ML estimates for real and hypothetical materials (not simulated directly).

Bi<sub>2</sub>O<sub>2</sub>Se (Pnnm), O diffusion via vacancies, ion charge: -2, path: the easiest
functional: ML-r2SCAN on a learned potential's paths
migration energy: 0.3 eV

ordered Cd<sub>0.125</sub>Zn<sub>0.875</sub>Te (F-43m), Zn<sub>i</sub> migration, ion charge: 2, path: the easiest
functional: ML-HSE06 on a learned potential's paths
migration energy: 0.6 eV

UFeAl<sub>2</sub> (Cmcm), Al diffusion via vacancies, path: the easiest
functional: ML-r2SCAN on a learned potential's paths
migration energy: 0.7 eV

CdGe<sub>2</sub>O<sub>5</sub> (C2/c), Cd diffusion via vacancies, ion charge: 2, path: the easiest
functional: ML-r2SCAN on a learned potential's paths
migration energy: 2.2 eV

Ta2P (P4/nmm), P migration by the vacancy mechanism, path: the easiest
functional: ML-r2SCAN+rVV10 on a learned potential's paths
migration energy: 1.8 eV

C<sub>8</sub>H<sub>12</sub>N<sub>2</sub>O<sub>6</sub> (P2<sub>1</sub>/c), H<sub>i</sub> migration, ion charge: 2, path: the easiest
functional: ML-r2SCAN on a learned potential's paths
migration energy: 0.5 eV

SrPd4Au (F-43m), Pd migration by the vacancy mechanism, path: the easiest
functional: ML-r2SCAN on a learned potential's paths
migration energy: 0.9 eV

GaCrO<sub>3</sub> (R-3), Ga<sub>i</sub> migration, ion charge: 1, path: the easiest
functional: ML-r2SCAN on a learned potential's paths
migration energy: 1.5 eV